Estimates, from a fitted model

# ML-estimated thermal conductivity [W/mK]; ML-estimated bulk modulus B [GPa]; ML-estimated highest Raman-active frequency [meV]; ML-estimated elastic modulus E [GPa]
SrFBaYS3 = 1.52, 57, 43.8, 80
Mg₂ScCo₂ (space group #164) = 21.3, 70, 41.8, 98
Ge₂.₄Mn₀.₆F₃.₇₁O₀.₂₂ = 1.60, 35, 71.6, 38.6
K5Fe2Cl9 = 1.21, 21, 34.0, 24.4
Na8SiS6 = 1.47, 31, 62.0, 36.9
LiEuP = 3.12, 45, 41.2, 84
Rb₉SmMnTe₄Se₃ = 0.70, 19, 22.8, 21.7
Rb₃Nd₁₀C₄N₂₁ = 2.49, 90, 254, 88
AgSbOCl₂ = 0.437, 27, 78.9, 29.9
CsNa2I3 (space group Pnma) = 0.58, 13, 18.0, 16.2
Zn₀.₇₈Be₀.₂₂Se = 5.4, 71, 60.0, 85
GaFeS = 5.2, 78, 49.9, 121
NaI₀.₄Cl₀.₆ = 1.79, 21, 22.0, 27.8
Ca0.4Sr0.6F2 = 3.95, 72, 44.3, 91
H3Te4 = 1.84, 13, 199, 19.1
Cu₀.₆₈Ag₀.₃In₀.₉₆Ga₀.₀₄Te₂ = 1.64, 40, 23.5, 47.8
ZrInNi = 13.2, 130, 29.2, 168
Zr1.12Ir0.9016Rh0.0784Sb0.9 = 6.4, 160, 28.8, 182
CsKI₂ = 1.06, 11, 11.5, 14.2
BaTi₃SnO₉ = 1.81, 120, 105, 159
Na₂YLuF₈ = 3.42, 76, 55.8, 85
SrAsSnSe₃F = 0.66, 28, 42.7, 41.6
Tl0.6Ag0.4Se = 0.401, 31, 24.5, 32.5
LiMgF₃ = 6.8, 90, 67.1, 125